Machine-learning estimates, not calculations

ML-predicted hybrid DFT (HSE06) run on anatase titanium dioxide (space group I4₁/amd), Ru diffusing interstitially, q=+1 finished: migration barrier = 1.55 eV
surrogate hybrid DFT (HSE06) run on α-quartz silica, Cu-vacancy pair (Cuᵢ–Va_{O}) finished: pairing energy for (Va_{O}–Cuᵢ)⁰ from Va_{O}⁰ + Cuᵢ⁰ (isolated defects minus complex) = 1.78 eV
surrogate DFT (r2SCAN) run on gallium nitride, Mo diffusing interstitially, q=+4 finished: migration barrier = 1.77 eV
ML-predicted hybrid DFT (HSE06) run on alpha-alumina (space group R3̄c), aluminum divacancy (Va_{Al}–Va_{Al}) finished: pairing energy for (Va_{Al}–Va_{Al})⁶⁻ from Va_{Al}³⁻ + Va_{Al}³⁻ (isolated defects minus complex) = -2.18 eV
ML-estimated hybrid DFT (HSE06) run on bixbyite indium oxide (space group Ia3̄), Hf-C pair (Hf_{In}–C_{In}) (remark: shallow levels aren't counted) finished: (3+/2+) CTL below the CBM = 2.47 eV
surrogate hybrid DFT (HSE06) run on 4H-silicon carbide (space group P6₃mc), F-Sb pair (Fᵢ–Sb_{Si}) finished: pairing energy for (Sb_{Si}–Fᵢ)²⁺ from Sb_{Si}⁺ + Fᵢ⁺ (isolated defects minus complex) = -0.45 eV
ML-predicted hybrid DFT (HSE06) run on hexagonal lanthanum oxide, Y-Ta pair (Y_{La}–Ta_{La}) finished: pairing energy for Fermi energy at mid-gap (isolated defects minus complex) = 0.26 eV
ML-hybrid DFT (HSE06) run on beta-gallium oxide (space group C2/m), O-C pair (Oᵢ–Cᵢ) finished: pairing energy for neutral defects (isolated defects minus complex) = 2.39 eV